Surrogate-model predictions

compound	space group	system	theory	result
orthorhombic YF3	-	Zr atom at an interstitial site, q = +2	ML-predicted HSE06	migration barrier 1.73 eV
La2O3	-	+1 state of the interstitial P atom, hexagonal	ML-predicted HSE06	kinetic barrier to long-range diffusion 1.23 eV
bulk 2H-moly disulfide	P6$_3$/mmc	diffusion of interstitial vanadium, q = +2	ML-predicted DFT-r2SCAN	migration barrier 1.41 eV
GaP	F-43m	+1 state of Na_i, zinc-blende	surrogate r2SCAN	migration barrier 1 eV
GaN	P63mc	migration of interstitial phosphorus, wurtzite, charge +5	ML-predicted r2SCAN	rate-limiting migration barrier 2.42 eV
tetragonal ZrO2	-	Si_Zr-V_Zr pair, q = -4	estimated HSE06	migration barrier 3.46 eV
CdTe	-	interstitially diffusing Au with charge +1, zinc-blende	estimated r2SCAN	long-range migration barrier 0.46 eV
LaAlO3	-	interstitial Ta, q = +3, rhombohedral	ML-estimated HSE06	energy barrier for diffusion (excluding formation) 2.15 eV
HfO2	-	As substituting O and migrating via a O vacancy in the +1 charge state, monoclinic	estimated r2SCAN	activation energy for migration 2.83 eV
SiC	F-43m	Co migration by the interstitial mechanism, 3C, charge +3	ML-HSE06	long-range migration barrier 3.55 eV
SiO2	-	S interstitial, q = +2, α-quartz	ML-estimated r2SCAN	long-range migration barrier 0.95 eV
cuprite Cu2O	-	-1 state of As(i)	ML-r2SCAN	rate-limiting migration barrier 0.58 eV
SiGe	F-43m	S interstitial, q = -2, ordered zinc-blende	ML-r2SCAN	migration energy 1.2 eV
diamond	-	diffusing I interstitials in the +1 charge state	ML-predicted r2SCAN	rate-limiting migration barrier 6.26 eV
ZnTe	F-43m	migration of interstitial hydrogen, zinc-blende, charge +1	ML-estimated HSE06	kinetic barrier to long-range diffusion 0.53 eV
HfZrO4	-	Ta interstitial with charge +5, ordered ferroelectric	estimated r2SCAN	migration barrier 2.35 eV